Properties predicted by machine learning for possibly hypothetical materials (not first-principles results).

| crystal | symmetry | case | functional | remark | result |
|---|---|---|---|---|---|
| Y12InBi2Te12 | C2/m | - | ML-r2SCAN+rVV10 | - | plasma frequency ω_p 2.81 eV |
| Rb2Se2O8(100) slab | No. 2 | from the bulk band edges | ML-HSE06 | - | ionisation energy 8.10 eV |
| corundum-structured In2O3(01−12)/Cu(111) interface | - | - | ML-r2SCAN+rVV10 with HSE06 band edges | - | n-type SBH -0.03 eV |
| Sr2La2CaGe3O12 | No. 1 | - | ML-r2SCAN | - | isotropic average of the lattice thermal conductivity tensor at 300 K without isotopic disorder (phonon Boltzmann equation, r2SCAN meta-GGA) 2.01 W/(m·K) |
| BaPdSn2 | No. 166 | - | ML-r2SCAN | - | bulk modulus K 54 GPa |
| Ge2TaRh | P4/mmm | - | ML-r2SCAN | - | bulk modulus K 191 GPa |
| amorphous 62.4ZnO-15.6Ga2O3-22SnO2 (mol%) | - | - | ML-r2SCAN | a learned potential made the glass | static dielectric constant ε_0 13.3 |
| YCoIn5 | P4/mmm | - | ML-r2SCAN | without LO-TO splitting | maximum zone-center phonon frequency (no LO-TO splitting) 200 1/cm |
| Cu(100) (Fm-3m)/RuAs2(101) (Pnnm), lattice match 2 | - | - | ML-r2SCAN+rVV10 | this method failed a lab check | work of separation (WoS) 2.77 J m-2 |
| YTaO4(001) (P2/c) deposited on GaP(100) (F-43m) | - | - | ML-r2SCAN+rVV10 with HSE06 band edges | - | valence band discontinuity ΔE_v (positive if higher in YTaO4) -3.92 eV |
| LaAlO3(11−20)/Zn(0001) interface | - | - | ML-r2SCAN+rVV10 with HSE06 band edges | - | n-type SBH 1.26 eV |
| crystalline Hf3VN4 on amorphous HfO2 with 4.5 O/nm² between them | - | - | ML-r2SCAN | a learned potential made the glass; this method failed a lab check | effective workfunction Φ_eff 4.14 eV |